formula & method & remark & formation energy per atom (E$_{form}$) [eV atom⁻¹] \\
\hline
a-Si$_{36.8}$Al$_{3.6}$O$_{20.2}$N$_{39.3}$ & ML-r²SCAN+rVV10 & a learned potential made the glass & -1.64 \\
amorphous P11Si14Se75 & ML-r²SCAN+rVV10 & a learned potential made the glass & -0.14 \\
amorphous aluminum-silicon-antimony (39 at.% Al, 32 at.% Si and 29 at.% Sb) & ML-r²SCAN+rVV10 & a learned potential made the glass & -0.01 \\
amorphous arsenic-antimony-selenium (17 at.% As, 7 at.% Sb and 76 at.% Se) & ML-r²SCAN+rVV10 & a learned potential made the glass & 0.00 \\
amorphous germanium-tellurium-sulfur (9 at.% Ge, 67 at.% Te and 24 at.% S) & ML-r²SCAN+rVV10 & a learned potential made the glass & 0.04 \\
amorphous As43In3Te54 & ML-r²SCAN+rVV10 & a learned potential made the glass & 0.09 \\
amorphous S38Ti62 & ML-r²SCAN+rVV10 & a learned potential made the glass & -1.06 \\
amorphous niobium-hydrogen (34 at.% Nb and 66 at.% H, density 1.373 g/cm³) & ML-r²SCAN+rVV10 & a learned potential made the glass & -0.22 \\
amorphous Ge-doped MgO (21 cation % Ge) & ML-r²SCAN+rVV10 & a learned potential made the glass & -2.60 \\
amorphous tantalum-germanium-sulfur (60 at.% Ta, 15 at.% Ge and 25 at.% S) & ML-r²SCAN+rVV10 & a learned potential made the glass & -0.42 \\
amorphous B-doped Ta$_2$O$_5$ (15 cation % B) & ML-r²SCAN+rVV10 & a learned potential made the glass & -2.95 \\
a-Si$_{25.6}$B$_{5.1}$Zr$_{3.4}$O$_{65.8}$ & ML-r²SCAN+rVV10 & a learned potential made the glass & -2.96 \\